* La2NbVO6 in P21/c, Vac_La: ML-r2SCAN with HSE06 band edges (remark: further charges may be stable) ε(0/+) − E_v 0.3 eV
* CuGeAsS in Pca21, Br on S's site: ML-DD-RSH-CAM (remark: further charges may be stable) ε(0/+) − E_v 0.9 eV